Surrogate-model predictions

crystal  space group  system  method  remark  result
hafnon (HfO4Si)  -  complex of a zinc-for-silicon substitution and an yttrium-for-silicon substitution  ML-DFT-HSE06  shallow levels aren't counted  transition level above valence band (0/-1) 1.26 eV
monoclinic O2Zr  -  complex of a tin-for-zirconium substitution and a silicon-for-zirconium substitution  ML-DFT-HSE06  -  binding energy (positive if they attract) (Si_Zr(+1) + Sn_Zr(0) → Si_Zr–Sn_Zr(+1)) 0.31 eV
zinc-blende GaAs  F-43m  N on As's site next to Zr on Ga's site  ML-predicted DFT-HSE06  -  binding energy (positive if they attract) (N_As(0) + Zr_Ga(+1) → N_As–Zr_Ga(+1)) 0.27 eV
4H-CSi  -  complex of a vacant silicon site and a bromine-for-silicon substitution  ML-estimated DFT-HSE06  -  binding energy (positive if they attract) (Br_Si(+1) + v_Si(-1) → Br_Si–v_Si(0)) 1.95 eV
monoclinic HfO2  P2_1/c  complex of the vanadium interstitial and an aluminum-for-hafnium substitution  ML-estimated DFT-HSE06  shallow levels aren't counted  transition level above valence band (+2/+1) 2.91 eV
2H-S2W  -  complex of the beryllium interstitial and a chlorine-for-sulfur substitution  ML-estimated DFT-HSE06  -  binding energy (positive if they attract) (Cl_S(0) + Be_i(0) → Cl_S–Be_i(0)) 0.4 eV
cubic In2O3  Ia-3  Vac_O-mediated Br_O diffusion, bixbyite, +3 charge state  surrogate DFT-HSE06  -  migration barrier 2.11 eV
wurtzite ZnO  P63mc  Mg on Zn's site next to Ti on Zn's site  ML-DFT-HSE06  -  binding energy (positive if they attract) (Mg_Zn(0) + Ti_Zn(+1) → Mg_Zn–Ti_Zn(+1)) -0.01 eV
rutile O2Ti  -  complex of a sodium-for-titanium substitution and a gallium-for-titanium substitution  ML-estimated DFT-HSE06  -  binding energy (positive if they attract) (Ga_Ti(+1) + Na_Ti(-1) → Ga_Ti–Na_Ti(0)) 0.65 eV
AlAs  -  Vac_Al-mediated Zr_Al diffusion, -2 charge state  ML-predicted DFT-r2SCAN  -  migration barrier 1.97 eV
α-OSn  -  complex of the cobalt interstitial and a gallium-for-tin substitution  ML-estimated DFT-HSE06  -  binding energy (positive if they attract) (Ga_Sn(-1) + Co_i(+2) → Ga_Sn–Co_i(+1)) 0.87 eV
alpha-quartz O2Si  P3_221  complex of the hydrogen interstitial and a sodium-for-silicon substitution  ML-estimated DFT-HSE06  shallow levels aren't counted  transition level above valence band (+2/+1) 0.33 eV
β-N4Si3  P6_3/m  complex of a sulfur-for-nitrogen substitution and an oxygen-for-nitrogen substitution  ML-estimated DFT-HSE06  -  binding energy (positive if they attract) (O_N(+1) + S_N(+1) → O_N–S_N(+2)) -0.46 eV
hexagonal La2O3  P-3m1  In on La's site next to Y on La's site  ML-predicted DFT-HSE06  -  binding energy (positive if they attract) (In_La(0) + Y_La(0) → In_La–Y_La(0)) 0.13 eV
monoclinic Ga2O3  -  complex of a rhenium-for-gallium substitution and a phosphorus-for-gallium substitution  ML-estimated DFT-HSE06  shallow levels aren't counted  transition level above valence band (+5/+4) 1.04 eV
wurtzite GaN  P63mc  B on Ga's site next to Sr on Ga's site  ML-predicted DFT-HSE06  shallow levels aren't counted  transition level above valence band (0/-1) 1.04 eV